To the reader: each result here is what a machine-learned model estimates the named functional would give, not a calculation or measurement. Some random noise has been added.

Within the ML-predicted r²SCAN approximation, the relaxed work of separation (impurity left on the energetically preferred surface) for Ce (111) on ZrC (001) with B at a coverage of 0.42 ML where the two meet (remark: not checked against measurements) takes the value 2.5 J/m^2.
With the ML-predicted HSE06 functional, the Eb (neutral pair from neutral constituents, positive = bound) for Fe on Ge's site next to interstitial vanadium in diamond-cubic Ge (Fd-3m) works out to 3.00 eV.
If you need the relaxed work of separation for Pd (001) deposited over a sheet density of 3.5e14 Ti atoms per cm² on CaO (001) (remark: not checked against measurements), ML-predicted r²SCAN gives about 1.48 J/m^2.
Applied to Zn-site C paired with Hf at an interstitial site in zinc-blende ZnSe (F-43m), ML-predicted HSE06 gives the E_b for neutral pair from neutral constituents (> 0 is attractive) as about 4.12 eV.
Within the ML-predicted HSE06 approximation, the binding energy (positive if they attract) (between neutral defects) for Zn replacing Si adjacent to Sb replacing Si in zinc-blende SiGe (atomically ordered alloy) takes the value 1.55 eV.
Our ML-predicted HSE06 estimate of the Eb for neutral defects (positive = bound) for Sb on As's site next to interstitial Ag in CuAu-I ordered InGaAs2 (P-4m2, an ordered alloy) is 0.29 eV.
The ML-predicted r²SCAN number for the relaxed interfacial work of separation of an overlayer of W (110) on SrMoO₃ (110) with 1.0e15 atoms/cm² of N at the buried interface (remark: not checked against measurements) is about 1.61 J/m^2.
